Learned estimates of DFT results for materials that may not exist

| Crystal | Space group | Case | Theory | Remark | Result |
|---|---|---|---|---|---|
| Ra9Zn3Pt4Se2 | P6/mmm | - | ML-GGA-PBEsol | - | electrical resistivity at 300 K 99 μΩ-cm |
| Ag2ZrTeO6 | R3 | - | ML-r²SCAN | - | total (electronic + ionic) dielectric constant 13.6 |
| amorphous Nb0.7Al0.3O2.2 on monolayer MoTe2 | - | - | ML-r²SCAN with hybrid band edges | a learned potential made the glass; this method failed a lab check | CBO (barrier for electrons) 0.05 eV |
| ScPO4(100) (zircon type)/RuAl(110) interface | - | - | ML-r²SCAN+rVV10 | this method failed a lab check | W_sep 0.77 J m⁻² |
| IrSc2Mg5 | P4/mmm | (110) surface | ML-r²SCAN | - | surface energy σ 1.03 J m⁻² |
| amorphous Si0.51Al0.49O0.99N0.51 | - | - | ML-r²SCAN | a learned potential made the glass | DC dielectric constant 7.6 |
| β-Al1.25In0.5Ga0.25O3/β-Al0.25In0.5Ga1.25O3 heterojunction, coherently strained to (010)-oriented β-Al1.5Ga0.5O3 | - | - | an ML model of a dielectric-dependent hybrid + SOC | this method failed a lab check | CBO (second layer relative to the first layer) -0.71 eV |
| CsAlTe2 | C2/c | - | ML-DD-RSH-CAM with spin-orbit coupling | - | estimated E_gap 3.55 eV |
| SnO2(100) (rutile type)/Cr(110) interface | - | - | ML-r²SCAN+rVV10 with HSE06 band edges | - | n-type Schottky barrier height -0.54 eV |
| VMnP | P4/nmm | - | ML-r²SCAN | - | estimated E_gap 0.00 eV |
| C6H16N2O6 | P21 | - | ML-r²SCAN+rVV10 | - | mh* 10.6 m_e |
| a-Ti0.8Ca0.2O1.8/GaN interface | - | - | ML-r²SCAN with hybrid band edges | a learned potential made the glass; this method failed a lab check | CBO (barrier for electrons) 0.86 eV |
| KNb0.5Sb0.5O3/NaSbO3 heterojunction, coherently strained to (001)-oriented LaScO3 | - | - | an ML model of a dielectric-dependent hybrid + SOC | this method failed a lab check | VBO (first layer relative to the second layer) 0.20 eV |
| Hf2Au/Si(001), with interfacial Pd | - | - | ML-r²SCAN with HSE06 band edges | this method failed a lab check | n-type Schottky barrier height 0.39 eV |
| Zn9Fe4Sn3O4 | Pm-3m | - | ML-r²SCAN+rVV10 | - | estimated E_gap 0.00 eV |
| amorphous Ge54H46 at 1.896 g/cm³ | - | - | ML-r²SCAN+rVV10 | a learned potential made the glass | modulus of elasticity 59 GPa |
| K11CaCr3H25 | P-1 | - | an ML model of an optimally tuned hybrid with spin-orbit coupling | - | estimated E_gap 4.69 eV |
| Ca3TiN | P1 | - | ML-r²SCAN | - | B0 34.9 GPa |
| (001) Sc3Sr3Ga8 surface | Immm | - | ML-r²SCAN | - | workfunction 2.49 eV |
| Ir alloyed with Br (T = 600 K) | - | - | ML-r²SCAN | - | free energy of grain boundary segregation -1.80 eV |
| RuSi(110) (caesium chloride type)/Rh(111) interface | - | - | ML-r²SCAN+rVV10 | this method failed a lab check | W_sep 4.65 J m⁻² |
| amorphous GeO2–Bi2O3–Y2O3 (78.8 mol% GeO2, 11.5 mol% Bi2O3, 9.7 mol% Y2O3) | - | - | ML-r²SCAN+rVV10 | a learned potential made the glass | ΔEf -2.00 eV/atom |
| (001) AcNiC2 surface | P4/nmm | - | ML-GGA-PBEsol | - | surface energy σ 0.87 J m⁻² |
| Ag3SbSe2S2 | C2 | Sn on Sb's site, in the growth that favours it most | ML-r²SCAN+rVV10 with HSE06 band edges | further charges may be stable | formation energy ΔEf with the Fermi level at the center of the bandgap 0.44 eV |